Surrogate-model predictions

Within ML-r2SCAN+rVV10, hexagonal LiPd(10-10) with a hexagonal Zn(0001) overlayer is found to have a work of separation W_sep of 2.66 J m⁻².
Within ML-r2SCAN+rVV10, cubic BaNbO₃(100) with a hexagonal MoC(10-10) overlayer is found to have a work of separation W_sep of 2.82 J m⁻².
triclinic HfZrO₄(001) [baddeleyite (001)] with a tetragonal Hf₂Ge(101) overlayer was studied in ML-r2SCAN+rVV10 (remark: this method failed a lab check: work of separation), where its work of separation W_sep equals 2.1 J m⁻².
orthorhombic RbO(011) with a hexagonal Zr(10-10) overlayer was studied in ML-r2SCAN+rVV10 (remark: this method failed a lab check: work of separation), where its work of separation W_sep equals 0.72 J m⁻².
Within ML-r2SCAN+rVV10, body-centered tetragonal In(110) with a L12 ScRh₃(111) overlayer is found to have a work of separation W_sep of 2.9 J m⁻².
Within ML-r2SCAN+rVV10, ε-GaSe(0001) with a tetragonal Zr₂Ni(101) overlayer (remark: this method failed a lab check: work of separation) is found to have a work of separation W_sep of 1.48 J m⁻².
I41/amd YSi2(001) on P4/nmm AgLaOS(001) was studied in ML-r2SCAN+rVV10 (remark: this method failed a lab check: work of separation), where its work of separation W_sep equals 1.98 J m⁻².
cubic BeS(111)B with a β-W(111) overlayer was studied in ML-r2SCAN+rVV10 (remark: this method failed a lab check: work of separation), where its work of separation W_sep equals 2.87 J m⁻².
Within ML-r2SCAN+rVV10, orthorhombic Sb₂S₃(100) with a cubic SrTiO₃(110) overlayer is found to have a work of separation W_sep of 0.54 J m⁻².
Within ML-r2SCAN+rVV10, hexagonal BaAgP(0001) with a zinc-blende ZnTe(111)A overlayer is found to have a work of separation W_sep of 0.52 J m⁻².
tetragonal AgLaOS(102) with a hexagonal AlB₂(10-11) overlayer was studied in ML-r2SCAN+rVV10 (remark: this method failed a lab check: work of separation), where its work of separation W_sep equals 1.31 J m⁻².
Within ML-r2SCAN+rVV10, Fm-3m Au(100) on Cmcm SrSn(111) is found to have a work of separation W_sep of 1.94 J m⁻².
Li(110) on a Si-terminated La₂SiO₅(010) substrate was studied in ML-r2SCAN+rVV10 (remark: this method failed a lab check: a work of adhesion's change between two substrates), where its work of separation W_sep equals 1.03 J m⁻².
hexagonal Nb₃Se₄(10-10) with an antifluorite Ir₂P(111) overlayer was studied in ML-r2SCAN+rVV10, where its work of separation W_sep equals 1.98 J m⁻².
Within ML-r2SCAN+rVV10, hexagonal BaAgSb(0001) with a rhombohedral RbTbSe₂(0001) overlayer is found to have a work of separation W_sep of 0.87 J m⁻².
Within ML-r2SCAN+rVV10, β-Lu₂Si₂O₇(110) with a hexagonal Co(0001) overlayer (remark: this method failed a lab check: work of separation) is found to have a work of separation W_sep of 0.97 J m⁻².